# Neural-network predictions for real and hypothetical materials (not first-principles results)

With ML-DFT-r2SCAN, we obtain for a neutral vacancy on the Ra sublattice in RaAl2O4 in Pmna (Ra-rich limit) an E_f of 10.16 eV.
With ML-r2SCAN+rVV10, we obtain for a stack of two MnI3 monolayers (remark: this method failed a lab check) a separation energy per unit area of 0.244 J/m².